glassy Al2O3–SiO2–Sc2O3 (66.4 mol% Al2O3, 27.6 mol% SiO2, 6 mol% Sc2O3) by ML-r2SCAN (remark: a learned potential made the glass) -> energy of formation (E_form) -3.13 eV atom⁻¹
orthorhombic MnV2 in Cmmm by ML-r2SCAN -> compression modulus 115 GPa
tetragonal Cs2BaSnS4 in I-42m by ML-r2SCAN+rVV10 -> modulus of rigidity (G) 11.4 GPa
glassy Ta5B38H57 (at.%, mass density 2.091 g cm⁻³) by ML-r2SCAN+rVV10 (remark: a learned potential made the glass) -> formation energy relative to the pure elements 0.04 eV atom⁻¹
(001)-oriented tetragonal MgIn2Ga2 surface in I4/mmm by ML-r2SCAN -> surface energy σ 0.52 J m⁻²
orthorhombic LiScNpS4 in Imma by ML-r2SCAN -> hole effective mass 3.6 m_0
cubic SrSe (100) on top of tetragonal Zn3P2 (001) by ML-r2SCAN+rVV10 with HSE06 band edges -> valence-band offset (SrSe minus Zn3P2) -2.03 eV
glassy Mg9As24Sb5Se62 (at.%) by ML-r2SCAN+rVV10 (remark: a learned potential made the glass) -> elastic modulus 18.4 GPa